compound & theory & remark & threshold voltage shift [V] \\
\hline
a-SiO$_{2}$/ytterbium oxide/a-HfO$_{2}$ heterostructure & ML-DFT (r2SCAN) & a learned potential made the glass; this method failed a lab check; the HfO2 is largely crystalline & -0.253 \\
SiO$_{2}$/HfO$_{2}$ (amorphous, oxide dipole layer with Sr/W = 75/25) & ML-DFT (r2SCAN) & a learned potential made the glass; this method failed a lab check; the HfO2 is largely crystalline & -0.915 \\
SiO$_{2}$/HfO$_{2}$ (amorphous, oxide dipole layer with Tl/Zr = 75/25) & ML-DFT (r2SCAN) & a learned potential made the glass; this method failed a lab check; the HfO2 is largely crystalline & -0.977 \\
amorphous SiO2/HfO2 with an oxide layer of 75% Yb and 25% Ta & ML-DFT (r2SCAN) & a learned potential made the glass; this method failed a lab check; the HfO2 is largely crystalline & -0.171 \\